Machine-learning estimates, not calculations

Within ML-predicted r2SCAN+rVV10, Fm-3m Au(111) on F-43m AlP(100) (remark: this method failed a lab check: work of separation) is found to have a work of separation of 1.8 J/m².